Estimates, from a fitted model

Columns: ML-estimated band gap E_g [electron volts]; ML-estimated Debye θ [K]
SrYFeO3F2 2.44 421
CdAg2SiSe4 (No. 82) 1.98 183
Li3RuCl6O12 2.27 232
MgHg2Rb2I8 2.61 96.9
ScKCs2I6 2.99 113
Cs6In2Pd3I24 1.08 95.9
Cu3Cd10Zn2Si3O21 2.67 345
Ag3TiLiSe4 1.71 174
LiCr0.3Te1.7O4 2.73 308
CaFe2Os2O8 0.47 424
CrY6O12 2.31 484
La2BaSe4 2.19 219
Zn0.8Cu0.2OP0.06 2.92 385
Ho3TeO6Cl3 3.75 311
Ba3Sb2Se8Si 1.40 179
Zn4Al8Cs2S17 4.05 288
Tl2Zn0.1Cd0.9GeTe4 0.74 131
MgCd3Se4O11.64S0.36 4.56 296
Sr2Ni0.96Zn0.04TeO6 3.87 386
Ca2.95Sr0.05As2 (No. 206) 1.65 292
BiCaFO2 3.52 272
CoRbP2H2O7 4.03 371
Hg3PSe4Cl 2.29 141
AgNbTe2O7 3.09 316
In0.6Ga1.4HgSe4 1.84 193
GaNa5S4 3.37 293
Na2BeGe2S6 3.15 271
CoGa2O8TeZn 2.86 481
Rb0.04Cs1.96TaCuSe4 2.32 131
ZnCu2GeO4 1.80 333
FeSeF (No. 61) 1.60 284
B8I2O11 5.31 347